Compound & Space group & Method & Free-carrier plasma frequency [eV] \\
\hline
Hf2Ga3Mo4PC2 & I-4m2 & ML-r2SCAN & 2.76 \\